Machine-learning estimates, not calculations

ML-estimated r2SCAN+rVV10 gives trigonal BaMg$_2$As$_2$ (10$\bar{1}$1) on β-BeO$_2$H$_2$ (001) a work of separation of 0.6 J/m².